Surrogate-model predictions

Crystal & Symmetry & Case & Theory & Remark & Result \\
\hline
wurtzite gallium nitride & P6$_3$mc & vanadium interstitial complexed with titanium on the gallium site & surrogate hybrid DFT (HSE06) & shallow levels aren't counted & transition level above valence band (+2/+1) 2.11 eV \\
α-quartz SiO2 & - & single Y atom replacing Si as a nearest neighbour of Cu at an interstitial site & ML-estimated HSE06 & shallow levels aren't counted & location of ε(+2/+1) above the valence band edge 0.36 eV \\
hexagonal La2O3 & P-3m1 & complex of a Fe atom occupying a La site and a N interstitial & ML-predicted HSE06 & shallow levels aren't counted & -3/-4 ionization level above the VBM 4.98 eV \\
2H-MoS2 & - & titanium replacing a molybdenum atom next to zirconium on the molybdenum site & ML-estimated HSE06 & shallow levels aren't counted & transition level above valence band (-1/-2) 0.17 eV \\